Task: estimate the ML-r²SCAN+rVV10 with HSE06 band edges result for Pm-3m CoAl(110) on Fm-3m PbSe(110) (remark: this method failed a lab check).
Answer: Schottky barrier Φn -0.33 eV

Task: estimate the ML-DD-RSH-CAM result for an antimony atom occupying a germanium lattice site in monoclinic Ge7Si9 [Pm] (remark: further charges may be stable).
Answer: trap level Et − Ev (0/-) 1.20 eV

Task: estimate the ML-r2SCAN result for the (110) surface of Mg8Sc3In9Ga2Pd18 [P4/mmm].
Answer: work function Φ 4.16 eV

Task: estimate the ML-r²SCAN+rVV10 result for amorphous 70.9In2O3-17.1MgO-12SiO2 (mol%) (remark: a learned potential made the glass).
Answer: ΔEf -1.97 eV atom⁻¹

Q: What does ML-r²SCAN+rVV10 with HSE06 band edges give for a R-3m MgCN2(01-12)/Pnnm PdO2(010) junction?
A: The valence band lineup (MgCN2 measured from PdO2) is 0.43 eV.

Task: estimate the ML-r²SCAN+rVV10 with HSE06 band edges result for the Cmcm TaB(001)/Pnma LaCrO3(100) contact (remark: this method failed a lab check).
Answer: Schottky barrier Φn 1.62 eV

Q: What does ML-r2SCAN give for triclinic KB8SnBi2Sb7 [P-1] (temperature: 300)?
A: The isotopically pure average lattice thermal conductivity at 300 K (r2SCAN, BTE) is 2.82 W/(m·K).

Task: estimate the ML-r²SCAN+rVV10 result for 1L ZrS3 in contact with AuIn2(111).
Answer: unrelaxed W_sep 0.45 J m-2

Task: estimate the ML-r²SCAN with HSE06 band edges result for a manganese atom occupying an indium lattice site in rhombohedral InF3 [R-3c] (in the growth regime where the defect forms most readily) (remark: further charges may be stable).
Answer: E_form (EF at midgap) -0.22 eV

Task: estimate the ML-r²SCAN+rVV10 result for amorphous 50.8In2O3-41.3ZnO-7.9Al2O3 (mol%) (remark: a learned potential made the glass).
Answer: gravimetric density 6.29 g/cm3

Q: What does ML-r²SCAN and r²SCAN+rVV10 give for monoclinic TiBa2Se4 [P2_1/m]?
A: The εs is 12.0.

Task: estimate the ML-r2SCAN result for tetragonal AlHg2AgTe4(110) [I-42m].
Answer: surface energy γ 0.23 J m-2

Q: What does ML-r²SCAN+rVV10 give for triclinic Sb2B4O12C2 [P1]?
A: The E_f is -1.87 eV atom⁻¹.

Q: What does ML-r²SCAN+rVV10 give for monoclinic Li2Ge2O5·10H2O [C2]?
A: The E_f is -1.29 eV atom⁻¹.

Q: What does ML-r2SCAN give for Ge/Si site exchange in orthorhombic Ta2GeSi3 [C222_1] (charge: 0)?
A: The total energy change on exchanging the positions of two nearby atoms is 0.03 eV.

Q: What does ML-r²SCAN+rVV10 give for 1L HfSe2 in contact with TiSe2?
A: The unrelaxed W_sep is 0.25 J m-2.

Q: What does ML-r²SCAN+D4 give for monoclinic CF [P2/m]?
A: The incompressibility is 12.9 GPa.

Task: estimate the ML-r²SCAN+rVV10 with HSE06 band edges result for the C2/m CuAl(10-1)/Fd-3m Si(100) contact, lattice match 3 (remark: this method failed a lab check).
Answer: Schottky barrier Φn 0.55 eV

Q: What does ML-r2SCAN give for tetragonal AuCu9Pt2(104) [P4/mmm]?
A: The surface energy γ is 1.55 J m-2.

Task: estimate the ML-r²SCAN+rVV10 result for cubic Ni6Sc12Te [Im-3].
Answer: incompressibility 81 GPa

Task: estimate the ML-HSE06 result for tetragonal CoCuSr2O3S [P4/nmm].
Answer: hole effective mass mh* 1.16 m₀

Q: What does an ML model of a learned potential give for amorphous Ta0.79Y0.17Al0.04O1.694N0.397?
A: The specific mass is 6.09 g/cm3.

Q: What does ML-r²SCAN with HSE06's shift give for amorphous Ga31Se44Ti25 (remark: a learned potential made the glass; this method failed a lab check)?
A: The predicted optical band gap Eg from the Tauc plot is 1.81 eV.

Q: What does ML-RPBE give for rhombohedral Pd3Ge4(10-14) [R-3m]?
A: The energy of nitrogen adsorption with the revised Perdew–Burke–Ernzerhof (RPBE) functional is 1.07 eV.